# Estimates from a network trained on simulations (not calculations)

- amorphous Si86Mg14 oxynitride with 12% N: ML-r²SCAN (remark: a learned potential made the glass) formation energy per atom -2.6 eV atom⁻¹